HfAlSnPd9Rh (space group Pmmm) by ML-r²SCAN -> plasma frequency 3.1 eV
Ba3Ca4CuAgO3 (space group R-3m) by ML-r2SCAN, from the Fermi surface -> mean plasma frequency 2.1 eV
Sr2Rh2Ge (space group C2/c) by ML-r2SCAN, from the Fermi surface -> mean plasma frequency 2.4 eV
Ni2IrPd (space group P4/mmm) by ML-r²SCAN -> plasma frequency 5.6 eV
CaAgP (space group P-6m2) by ML-r²SCAN -> plasma frequency 1.1 eV
U4Ga2Te (space group I-42d) by ML-r²SCAN -> plasma frequency 1.3 eV
Ba2YAs3 (space group C2/m) by ML-r²SCAN -> plasma frequency 1.9 eV
W2RhIr5 (space group Amm2) by ML-r²SCAN -> plasma frequency 4.5 eV
Y5Co2Te2 (space group Cmcm) by ML-r2SCAN+rVV10 -> plasma frequency 1.6 eV
Mg4NiCu2 (space group R-3m) by ML-r²SCAN -> plasma frequency 5.7 eV
Ni5Si4Cu (space group C2/m) by ML-r²SCAN -> plasma frequency 4.4 eV
Mo3GeSi5 (space group Fmm2) by ML-r²SCAN -> plasma frequency 2.1 eV
Ti3Pd12Hg (space group P4/mmm) by ML-r²SCAN -> plasma frequency 2.9 eV
Ca6Mg3HgPt8Pb3 (space group Pmmm) by ML-r²SCAN -> plasma frequency 3.7 eV
Ti2P2Ga (space group P4/mbm) by ML-r²SCAN -> plasma frequency 3.4 eV
LaGa2Co6Si9Ru3 (space group Pm) by ML-r²SCAN -> plasma frequency 2.6 eV
Au2MnSn (space group P4/mmm) by ML-r²SCAN -> plasma frequency 5.9 eV
ScRhSi2 (space group Pnma) by ML-r²SCAN -> plasma frequency 2.1 eV
BiFeIrO6 (space group P-31c) by ML-r2SCAN+U -> plasma frequency 1.1 eV
CaHfPt2 (space group P4/mmm) by ML-r²SCAN -> plasma frequency 5.5 eV
Y5TiCu4 (space group Fm-3m) by ML-r²SCAN -> plasma frequency 2.7 eV
Rh6PdPt5 (space group Immm) by ML-r²SCAN -> plasma frequency 6.4 eV
ZnTaN2 (space group Fd-3m) by ML-r²SCAN -> plasma frequency 4.1 eV
La20Os3RuAu16 (space group P4/mmm) by ML-r²SCAN -> plasma frequency 3.5 eV
Mg2Al2Ag5Sn (space group I-4) by ML-r²SCAN -> plasma frequency 4.9 eV
ScCr2Zn (space group P4/mmm) by ML-r²SCAN -> plasma frequency 3.3 eV
YFe3B4Rh8 (space group C2) by ML-r²SCAN -> plasma frequency 2.6 eV
Sr2CuSn3 (space group Cm) by ML-r²SCAN -> plasma frequency 2.9 eV
Ba2Rh7Zn (space group P-4m2) by ML-r²SCAN -> plasma frequency 3.2 eV
Sc2Cu12Si7 (space group P-6) by ML-r²SCAN -> plasma frequency 3.3 eV
TaRh2Pt3 (space group Fddd) by ML-r²SCAN -> plasma frequency 3.4 eV
TaV6W5 (space group Immm) by ML-r²SCAN -> plasma frequency 6.7 eV